# Estimates from a network trained on simulations for known or invented materials (not calculations)

monoclinic Rb$_2$UO$_2$Cl$_4$ in C2/m, monoclinic / ML-r2SCAN+rVV10 / hole density of states mass 9 m_e